Surrogate-model predictions

| formula | space group | system | method | result |
|---|---|---|---|---|
| gallium arsenide (GaAs) | - | Y_Ga-N_As associate | ML-estimated HSE06 | binding energy E_b (> 0 is attractive) for neutral pair from neutral constituents 0.69 eV |
| InGaZnO4 | P2/m | Ga on Zn's site next to W on In's site, an ordered alloy | estimated HSE06 | binding energy E_b (> 0 is attractive) for (Ga_Zn-W_In)⁺³ from Ga_Zn⁺¹ + W_In⁺² -0.62 eV |